Output of a DFT surrogate for possibly hypothetical materials

[ML-r2SCAN] P1 Sb1 Sn1 [#216]: shear modulus G = 17.8 GPa
[ML-r2SCAN+rVV10] Zr4Ti2GaSi2Sb9 [P1]: shear modulus G = 68 GPa
[ML-r2SCAN+rVV10] Hf1 O1 Se1 [#14]: shear modulus G = 56 GPa
[ML-r2SCAN] ordered Mg2In2.5Ga0.5 [#123]: shear modulus G = 11.9 GPa